# Properties predicted by machine learning for possibly hypothetical materials

With ML-r²SCAN, we obtain for glassy La/Si-doped TiO2 (10 cation % La and 6 cation % Si) (remark: a learned potential made the glass) a formation energy of -2.85 eV per atom.

With ML-r²SCAN, we obtain for glassy Sr-Si-Al-O (cation ratio Sr:Si:Al = 41:39:20) (remark: a learned potential made the glass) a formation energy of -3.17 eV per atom.